1. Y$_{4}$SnTe$_{2}$Se in P2/m: ML-r²SCAN+rVV10 elastic tensor component C$_{66}$ 42 GPa
2. Ra$_{3}$CoNb$_{2}$O$_{9}$ (radium cobalt niobium oxide) in P$\bar{3}$m1: ML-r²SCAN+U highest phonon frequency ω$_{max}$ 776 cm⁻¹
3. MnZr(AsO$_{4}$)$_{2}$ in I$\bar{4}$m2: ML-r²SCAN+U T$_{D}$ 545 K
4. CsRb$_{2}$Zn$_{3}$Cl$_{9}$ (cesium rubidium zinc chloride) in P6$_{3}$/mcm: ML-r²SCAN+rVV10 shifted to the HSE06 gap refractive index n (λ = 589 nm) 1.7
5. intermetallic BaLa$_{5}$Zr$_{4}$Zn$_{6}$ in Pmm2: ML-r2SCAN meta-GGA free-carrier plasma energy without interband screening 2.2 eV
6. GdBi$_{2}$O$_{4}$Br in P4/mmm: ML-r2SCAN meta-GGA widest phononic band gap 5 cm⁻¹
7. BaSb2Bi2 in P-3m1: ML-r²SCAN+rVV10 zero-point energy (ZPE) 15 meV/atom
8. lead (111)/magnesium titanate (0001) stack: ML-r²SCAN+rVV10 (remark: this method failed a lab check) contact angle 79 °
9. C$_{8}$H$_{24}$Cl$_{4}$N$_{2}$Pb in Cmc2$_{1}$: ML-r²SCAN+rVV10 shifted to the HSE06 gap RI (long-wavelength limit) 1.7
10. SrMg$_{3}$SnAs$_{4}$ (strontium magnesium tin arsenide) in P2$_{1}$2$_{1}$2: ML-r2SCAN meta-GGA maximum thickness-mode electromechanical coupling coefficient k_t² 0.2 %
11. Ca$_{4}$La$_{4}$MgCo$_{3}$Ag in P4/mmm: ML-r2SCAN meta-GGA atomic volume 29 Å3/atom
12. intermetallic HfMnZn$_{11}$ in C2/m: ML-r2SCAN meta-GGA interband ε$_{2}$ averaged over 800–2500 nm 47